Estimates, from a fitted model

Columns: ML-estimated average volume per atom [Å³]; ML-estimated compression modulus [GPa]
NbCu3O8, 12.1 67
SmSi4H4O6, 13.8 30.9
CaKO4, 15.2 42.5
Ag2Sn3Li3, 19.6 47.6
V9H6SNOF3, 9.5 122
FeSrNO, 14.7 96
CsSeF5, 19.1 11.2
Ge5H4O4, 14.8 19.8
Mo4Al43Yb6, 17.5 95
H10Se6S3O, 16.0 12.3
Ca0.7Pb0.3Se, 27 49.2
BaGe0.14C0.86O3, 14.8 54
BaCu2As2H2O9, 12.2 55
BaLi7NbGeO9, 11.0 80
VMn2F6 (Fm-3m), 12.8 90
Eu2MoN5ClO11, 14.6 34.9
Hg6Hf3I12N10S9, 29 17.4
Ni10In3, 12.8 154
BaPdBr4O12 (P1), 16.6 21.7
V2AlPrH5NO9, 10.4 66
Fe1.6Mn2.4N, 11.1 149
CoAsH7C2O8, 9.5 30.4
NiFeNa2C6N6, 14.9 37.7
SnNa2Se3O11N2, 14.2 31.0